Machine-learning estimates, not calculations

When the fluorine–chromium complex ($\mathrm{F_{i}}$–$\mathrm{Cr_{i}}$) in baddeleyite-type HfO$_2$ is calculated with surrogate DFT-HSE06, the binding energy E$_b$ ($\mathrm{Cr_{i}}^{×}$ + $\mathrm{F_{i}}$′ → ($\mathrm{Cr_{i}}$–$\mathrm{F_{i}}$)′, energy released on pairing) is 0.33 eV.